Estimated by a model fitted to DFT

Crystal & Case & Functional & Binding energy (positive if they attract) (Fermi level at the conduction band's bottom) [eV] \\
\hline
Ge & O_i–Nb_Ge & ML-estimated DFT-HSE06 & 0.44 \\